Estimates, from a fitted model

# ML-estimated maximum zone-centre phonon frequency [cm^-1]; ML-estimated hardness [GPa]; ML-estimated θ_D [K]; ML-estimated formation enthalpy [eV atom⁻¹]
RbCrO2 565, 7.4, 461, -2.1
Cs2Hf0.95Re0.05Cl6 320, 0.93, 138, -2.3
Os2F8O (P2/c, No. 13) 868, 3.54, 224, -1.8
K0.95Rb0.05SmPdO3 603, 5.7, 369, -2.2
Zn2PbGeN4 742, 8.9, 439, -0.04
V0.75Ti0.25O2 846, 9.1, 561, -2.7
TbCeI4 165, 1.11, 127, -1.6
BaP 370, 2.78, 223, -1.2